Approximate values from a learned model:

When Mg4Zr14Ta7VRh26 (space group P-3m1) is calculated with ML-r2SCAN, the interband contribution to ε2 at 1.25 eV is 31.3.
We ran ML-r2SCAN on SrSnZnGa2 (space group I-4m2) and found that its interband contribution to ε2 at 1.25 eV is 22.8.